Machine-learning estimates, not calculations

* P21/m ZrTe3(001) on I4/mmm In(001): ML-estimated r2SCAN+rVV10 interface separation energy 0.57 J/m²